Output of a DFT surrogate for known or invented materials

When the AlSb(110)/RuAl interface is calculated with ML-r²SCAN, the specific interface energy γ_i is 0.74 J/m2.
We ran ML-r²SCAN on the Si(001)/Cu2As interface, with interfacial Zn and found that its specific interface energy γ_i is 0.41 J/m2.
We ran ML-r²SCAN on the InGaP2(110)/OsB2 interface and found that its specific interface energy γ_i is 1.45 J/m2.
We ran ML-r²SCAN on the AlN(0001)/HfSi interface and found that its specific interface energy γ_i is 2.26 J/m2.
When the Ge(001)/ErH2 interface is calculated with ML-r²SCAN, the specific interface energy γ_i is 0.38 J/m2.
When the GaP(110)/PdCu3 interface is calculated with ML-r²SCAN, the specific interface energy γ_i is 0.75 J/m2.
We ran ML-r²SCAN on Pt2Sn3 on Ga2AsSb(001) and found that its specific interface energy γ_i is 0.60 J/m2.
We ran ML-r²SCAN on the H-terminated diamond(001)/Ir interface and found that its specific interface energy γ_i is 3.09 J/m2.
When Y2C on Ga2AsP(110) is calculated with ML-r²SCAN, the specific interface energy γ_i is -1.50 J/m2.
We ran ML-r²SCAN on the InP(110)/TiSe interface and found that its specific interface energy γ_i is 0.66 J/m2.
When LuSi on CdTe(001) is calculated with ML-r²SCAN, the specific interface energy γ_i is 0.05 J/m2.
When ScRh3 on H-terminated diamond(110) is calculated with ML-r²SCAN, the specific interface energy γ_i is 0.72 J/m2.
We ran ML-r²SCAN on the Ga2AsP(001)/YGe interface and found that its specific interface energy γ_i is -0.49 J/m2.
When the In2AsP(001)/Cu2As interface is calculated with ML-r²SCAN, the specific interface energy γ_i is 0.44 J/m2.
When Hf5Ga3 on BAs(110) is calculated with ML-r²SCAN, the specific interface energy γ_i is 0.26 J/m2.
When the diamond(001)/Gd interface is calculated with ML-r²SCAN, the specific interface energy γ_i is 2.11 J/m2.
We ran ML-r²SCAN on Zr5Si3 on ZnO(000-1) and found that its specific interface energy γ_i is -2.88 J/m2.
When the SiGe(001)/TaIr interface is calculated with ML-r²SCAN, the specific interface energy γ_i is 0.69 J/m2.
We ran ML-r²SCAN on the Cd2SeTe(110)/ReB2 interface and found that its specific interface energy γ_i is 2.53 J/m2.
We ran ML-r²SCAN on the β-Ga2O3(010)/ZrCr2 interface and found that its specific interface energy γ_i is -1.12 J/m2.
We ran ML-r²SCAN on the ZnS(001)/Nb3In interface and found that its specific interface energy γ_i is 0.36 J/m2.
We ran ML-r²SCAN on the Si(001)/YNi interface and found that its specific interface energy γ_i is -0.92 J/m2.
When the GaAs(001)/ScAu interface is calculated with ML-r²SCAN, the specific interface energy γ_i is -0.02 J/m2.
We ran ML-r²SCAN on the CdSe(0001)/Nb3Pt interface and found that its specific interface energy γ_i is 0.55 J/m2.